Crystal & Symmetry & Case & Theory & Result \\
\hline
AsLiO$_6$W & P4$_2$nm, No. 102 & - & ML-HSE06 hybrid DFT & estimated band gap with spin-orbit coupling 3.1 eV \\
Ge$_3$Os$_5$ & I4/mcm, No. 140 & neutral Ge-site vacancy, under germanium-rich conditions & ML-r2SCAN meta-GGA & change of net moment 0.0 μB \\